At the ML-HSE06 on a learned potential's paths level, Ba migration by the vacancy mechanism in Ba2MoO5 in P4mm (charge: 3, path: the easiest) shows a migration barrier of 1.0 eV.
At the ML-r²SCAN+rVV10 level, Ce(111)/rhombohedral MoB2-structured MoB2(10−14) (remark: this method failed a lab check) shows a work of separation of 3.7 J/m².
At the ML-DFT (r2SCAN) level, tetragonal AgLa2BS4 in I-4, No. 82 (calculated at 300 K) shows an isotopically pure lattice thermal conductivity of 1.0 W/(m K).
At the ML-DFT (r2SCAN) level, a (01-12) slab of rhombohedral Sr3Sn2Te6 in R-3c, No. 167 shows a surface energy of 0.3 J/m2.
According to ML-r²SCAN+rVV10, monolayer ZrS2 on ZrC(100) has a unrelaxed work of separation of 0.9 J/m².
At the ML-hybrid DFT (HSE06) level, the (321) surface of Sc2InN3 in I4/mmm (from the bulk band edges) shows an ionization energy of 4.3 eV.
At the ML-r²SCAN+rVV10 level, monoclinic Ag2CaP2S6 in C2/c, No. 15 (remark: without LO-TO splitting) shows a top optical phonon of 576 cm-1.
At the ML-hybrid DFT (HSE06) level, a (010) slab of orthorhombic CsCu2Br3 in Cmcm, No. 63 (from the bulk band edges) shows an ionization energy of 5.5 eV.
According to ML-r²SCAN+rVV10, melt-quenched amorphous As30Ge32Se38 (remark: a learned potential made the glass) has a density of 4.7 g/cm³.
At the ML-DFT (PBEsol) level, a (100) slab of tetragonal ScZrGa6 in P4/mmm, No. 123 shows a work function of 4.2 eV.
At the ML-r²SCAN+rVV10 with HSE06 band edges level, Fm-3m LiI(111) on F-43m InP(111)B, fit 3 shows a valence offset (film less substrate) of -1.2 eV.
At the ML-DFT (r2SCAN) level, cubic Tb4PtGa12 in Im-3m, No. 229 shows a bulk modulus of 90 GPa.
According to ML-r²SCAN with HSE06 band edges, a native oxygen interstitial (O_i) in rhombohedral Mg2Mn3O8 in R3m, No. 160 (Δμ at the growth limit of lowest defect ΔH_f) (remark: further charges may be stable) has a formation energy with Fermi level in mid gap of 2.9 eV.
According to ML-r²SCAN+rVV10, trigonal Na3TlBi2Se6 in P31m, No. 157 has a predicted band gap of 0.8 eV.
At the ML model of the study of a defect (r²SCAN, against HSE06's band edges) level, the lithium interstitial (Li_i) in hexagonal ZnS in P63mc, No. 186 (remark: further charges may be stable) shows a defect's formation energy in mid-gap, under the growth that favours it of 0.4 eV.
According to ML-DFT (r2SCAN), tetragonal ZrPdAu2 in P4mm, No. 99 has a plasma frequency of 4.3 eV.
According to ML-r²SCAN+rVV10 with HSE06 band edges, a native selenium interstitial (Se_i) in monoclinic As2Se2S in C2/m, No. 12 (Δμ at the growth limit of lowest defect ΔH_f) (remark: further charges may be stable) has a formation energy with Fermi level in mid gap of 1.1 eV.
According to ML-r²SCAN+rVV10, P6222 NbSi2(10-11) on Pnma Nb2C(011) (remark: this method failed a lab check) has a work of separation of 3.7 J/m².
At the ML-r²SCAN+rVV10 level, melt-quenched amorphous Sn29Te60Zr11 (remark: a learned potential made the glass) shows a formation energy of -0.2 eV/atom.
At the ML-r²SCAN+rVV10 level, tetragonal Rb2Cu(O2)Cl4 in I4/mmm, No. 139 shows a mean electron mass of 4 m_e.
According to ML-hybrid DFT (HSE06), tetragonal Ca4AsPO in P4/nnc, No. 126 has a predicted band gap of 1.9 eV.
At the ML-r²SCAN with HSE06 band edges level, the hydrogen interstitial (H_i) in cubic Cu6TaNbSe8 in F-43m, No. 216 (Δμ at the growth limit of lowest defect ΔH_f) (remark: further charges may be stable) shows a formation energy with Fermi level in mid gap of 2.1 eV.
According to ML-r²SCAN+U, a (010) slab of monoclinic C5H4ClNO3S in P21/c, No. 14 (from the bulk band edges) has an ionization energy of 6.5 eV.
According to ML-DFT (r2SCAN), cubic CaYRuH6 in F-43m, No. 216 has a plasma frequency of 2.7 eV.
According to ML-r²SCAN+rVV10, melt-quenched amorphous Si0.33P0.31Al0.26Ta0.1O2.075 (remark: a learned potential made the glass) has a formation energy of -2.8 eV/atom.
At the ML-DFT (r2SCAN) level, Hf5Ru6As in Immm shows an energy of formation of -0.8 eV/atom.
At the ML-r²SCAN+rVV10 level, trigonal CsBe3Se6 in P-31m, No. 162 shows a shear modulus of 9 GPa.
According to ML-hybrid DFT (HSE06), a (001) slab of monoclinic Pb2LaCl2F5 in C2/m, No. 12 (from the bulk band edges) has an ionization energy of 8.0 eV.
According to ML-r²SCAN+rVV10 with HSE06 band edges, Ba3As14(001) with an Al(110) overlayer (remark: this method failed a lab check) has an electron barrier of 0.7 eV.
At the ML-DFT (r2SCAN) level, a Pd2Ga/ZnTe(001) Schottky contact shows an interface energy of 0.9 J/m².
According to ML-r²SCAN+rVV10, monolayer antimonene supported on Re(0001) has a unrelaxed work of separation of 1.6 J/m².
At the ML-DFT (r2SCAN) level, a (101) slab of tetragonal La4BrCl3 in I4/mmm, No. 139 shows a work function of 2.6 eV.